Estimates for ideal, clean interfaces

Compound  Method  Remark  Work of separation [J/m^2]
P6₃/mmc C (0001)/Im3̄m Li (110) interface  ML-predicted r2SCAN+rVV10  -  0.91
I4₁/amd ThCl₄ (101)/Fm3̄m CaO (100) interface  ML-predicted r2SCAN+rVV10  -  0.31
Fd-3m LuIr2(110) on F-43m ZnTe(110)  ML-predicted r2SCAN+rVV10  this method failed a lab check: work of separation  2.01
R3̄m Y₂C (101̄4)/Pm3̄m TiRu (110) interface  ML-predicted r2SCAN+rVV10  -  2.69
P4/mmm CoPt(101) on P-3m1 ZrTe2(0001)  ML-predicted r2SCAN+rVV10  -  1.03
R3̄m RbTmO₂ (0001)/Cmcm CsCuO (010) interface  ML-predicted r2SCAN+rVV10  -  0.63
Zn (0001)/wurtzite-type ZnO (112̄0)  ML-predicted r2SCAN+rVV10  this method failed a lab check: a work of adhesion's change between two substrates  1.02
P6₃/mmc Os (0001)/P6/mmm TaB₂ (0001) interface  ML-predicted r2SCAN+rVV10  -  6.06
Pnma Ni2Si(100) on I4/mcm W5Si3(110)  ML-predicted r2SCAN+rVV10  -  4.7
Pnnm PtGe₂ (010)/Fm3̄m Ca (111) interface  ML-predicted r2SCAN+rVV10  -  2.18
P6₃/mmc Co (101̄0)/I4₁md NbAs (001) interface  ML-predicted r2SCAN+rVV10  -  4.3
Fm3̄m YSb (100)/Imma Zn₂SnO₄ (001) [spinel (100)] interface  ML-predicted r2SCAN+rVV10  this method failed a lab check: work of separation  1.49
Pm-3m ScAl3(100) on I4/mcm Ni2B(101)  ML-predicted r2SCAN+rVV10  -  4.1
Pm3̄m MgAu (111)/R3m InSe (0001) interface  ML-predicted r2SCAN+rVV10  this method failed a lab check: work of separation  0.52
Fm3̄m Co (111)/Cmcm LaRh (010) interface  ML-predicted r2SCAN+rVV10  -  2.55
Fd3̄m MgIn₂S₄ (100)/I4/mcm Ba₃SiO₅ (110) interface  ML-predicted r2SCAN+rVV10  -  1.14
F4̄3m ZnS (100)/Pnma Sr₂Sn (001) interface  ML-predicted r2SCAN+rVV10  -  1.32
I4/mmm WSi₂ (001)/Fd3̄m TiW (100) [bcc (100)] interface  ML-predicted r2SCAN+rVV10  -  5.38
P6₃/mmc Zn (0001)/Fm3̄m LiCl (100) interface  ML-predicted r2SCAN+rVV10  this method failed a lab check: work of separation  0.33
P42/mnm CoGa3(001) on R32 Ni3Se2(10-11)  ML-predicted r2SCAN+rVV10  -  1.92
Pm-3m LuMg(110) on Pm-3m TlCl(100)  ML-predicted r2SCAN+rVV10  this method failed a lab check: work of separation  0.55
Fd3̄m ZrW₂ (111)/P3̄m1 PtTe₂ (0001) interface  ML-predicted r2SCAN+rVV10  -  2.61
P6₃/mcm Zr₅Al₃C (101̄1)/Pm3̄m FeRh (110) interface  ML-predicted r2SCAN+rVV10  -  3.35
P2₁/m MoTe₂ (001)/P4₂/mnm SnO₂ (110) interface  ML-predicted r2SCAN+rVV10  this method failed a lab check: work of separation  0.43